Formula & Functional & Remark & Valence offset (film less substrate) [eV] \\
\hline
P-4m2 Si3Ge(110) [diamond structure (100)] on I41/a SrZnF4(112) & ML-r²SCAN+rVV10 with HSE06 band edges & - & 5.82 \\
LiI(100) deposited on Si(110), fit 4 & ML-r²SCAN+rVV10 with HSE06 band edges & - & -1.85 \\
Ga$_{4}$GeO$_{8}$(20-1) deposited on triclinic HfZrO$_{4}$(001) [baddeleyite (001)] & ML-r²SCAN+rVV10 with HSE06 band edges & - & -0.63 \\
P-3m1 TiS2(0001) on R-3m SmSI(0001) & ML-r²SCAN+rVV10 with HSE06 band edges & 4f levels left out & 0.46 \\
SrH$_{2}$(011) deposited on CaMg$_{2}$As$_{2}$(10-11) & ML-r²SCAN+rVV10 with HSE06 band edges & - & -2.05 \\
SnS(100) deposited on Ca$_{4}$Sb$_{2}$O(001) & ML-r²SCAN+rVV10 with HSE06 band edges & - & -0.62 \\
LaTaO$_{4}$(001) deposited on PbI$_{2}$(0001) [4H polytype] & ML-r²SCAN+rVV10 with HSE06 band edges & - & -0.42 \\
CsAgO(100) deposited on Tl$_{2}$O(0001) & ML-r²SCAN+rVV10 with HSE06 band edges & - & -0.04 \\
AgScSe$_{2}$(10-12) deposited on SrSb$_{2}$O$_{6}$(11-20) & ML-r²SCAN+rVV10 with HSE06 band edges & - & 3.53 \\
LiF(100) deposited on AgScSe$_{2}$(0001) & ML-r²SCAN+rVV10 with HSE06 band edges & - & -5.65 \\
GaAs(110) deposited on SrSe(100) & ML-r²SCAN+rVV10 with HSE06 band edges & - & 0.61 \\
trigonal GeO$_{2}$(10-11) deposited on KMnF$_{3}$(100) & ML-r²SCAN+rVV10 with HSE06 band edges & - & -2.66 \\
ScF$_{3}$(100) deposited on BiGaO$_{3}$(001) & ML-r²SCAN+rVV10 with HSE06 band edges & - & -3.47 \\
CaMgC$_{2}$O$_{6}$(10-14) deposited on CdZnTe$_{2}$(100) [zincblende (110)] & ML-r²SCAN+rVV10 with HSE06 band edges & - & -3.17 \\
CuBr(110) deposited on CuGaTe$_{2}$(110) & ML-r²SCAN+rVV10 with HSE06 band edges & - & -0.62 \\
MgF$_{2}$(110) deposited on GaAs(100), fit 2 & ML-r²SCAN+rVV10 with HSE06 band edges & - & -6.74 \\